Estimates only: a machine-learned model predicted what each named method would give, and no value below is a calculation or measurement. Some random noise has been added.

Method: ML-r2SCAN; property: best-site segregation energy; structure: LaSi on Ge(001) with the P_Ge substitutional defect at the interface (remark: an idealized interface); value: about -2.0 eV.
The ML-r2SCAN value of the segregation energy (minimum dopant energy over interface sites minus its energy within the semiconductor) for an interstitial Ti atom in the interfacial region of NiGa/SiGe(001) (remark: an idealized interface) is about -1.6 eV.
For Be on the Si sublattice located at the SiGe(001)/ScGa2 boundary (remark: an idealized interface), ML-r2SCAN gives the segregation energy (best interface site versus semiconductor bulk, negative values favour pile-up) as -1.39 eV.
System: C occupying one Si site at the amorphous TaYO4/Si(001) interface (remark: an idealized interface; a learned potential made the glass); functional: ML-r2SCAN; solute segregation energy (energy with the dopant at its preferred interface site less that with it in the semiconductor): about -1.17 eV.
For the segregation energy (best interface site versus semiconductor bulk, negative values favour pile-up) for the C_i defect at the Os/Ge(111) interface (remark: an idealized interface), the ML-r2SCAN value is -2.8 eV.
